Q: What does ML-r2SCAN+U give for monoclinic RbPbBr5 [C2/c]?
A: The electron density-of-states effective mass is 0.7 m_e.

Task: estimate the ML-r2SCAN+rVV10 result for tetragonal ErPSe4 [I4_1/acd].
Answer: electron density-of-states effective mass 1.8 m_e

Task: estimate the ML-r2SCAN+rVV10 result for monoclinic La4Te3O4 [C2/m].
Answer: electron density-of-states effective mass 1.3 m_e

Task: estimate the ML-r2SCAN+rVV10 result for orthorhombic CsK3Br4 [Cmmm].
Answer: electron density-of-states effective mass 0.4 m_e

Q: What does ML-r2SCAN+rVV10 give for rhombohedral In2GaNpBr6 [R3]?
A: The electron density-of-states effective mass is 15 m_e.

Q: What does ML-r2SCAN+rVV10 give for monoclinic Ba4SnI4 [C2/m]?
A: The electron density-of-states effective mass is 0.8 m_e.

Task: estimate the ML-r2SCAN+rVV10 result for C6H8MnN8O4 [Pnnm].
Answer: electron density-of-states effective mass 10 m_e

Task: estimate the ML-DFT (r2SCAN) result for orthorhombic Sr3AlSb3 [Pnma].
Answer: electron density-of-states effective mass 0.5 m_e

Task: estimate the ML-r2SCAN+rVV10 result for orthorhombic K2SrBr4 [Pbam].
Answer: electron density-of-states effective mass 0.4 m_e

Task: estimate the ML-DFT (r2SCAN) result for rhombohedral strontium nitride bromide [R-3m].
Answer: electron density-of-states effective mass 1.1 m_e

Task: estimate the ML-r2SCAN+rVV10 result for triclinic C12H10ClFBr2O2 [P-1].
Answer: electron density-of-states effective mass 6 m_e

Q: What does ML-DFT (r2SCAN) give for rhombohedral Sc3GaS6 [R3]?
A: The electron density-of-states effective mass is 1.6 m_e.

Task: estimate the ML-DFT (r2SCAN) result for tetragonal Ra2PbO4 [I4/mmm].
Answer: electron density-of-states effective mass 0.4 m_e

Task: estimate the ML-DFT (r2SCAN) result for pyrochlore Lu2Pt2O7.
Answer: electron density-of-states effective mass 2.2 m_e

Task: estimate the ML-r2SCAN+rVV10 result for TlCr2RhO8 [P-3m1].
Answer: electron density-of-states effective mass 6 m_e

Q: What does ML-r2SCAN+U give for monoclinic Li4Mn3In(PO4)4 [P2_1]?
A: The electron density-of-states effective mass is 0.6 m_e.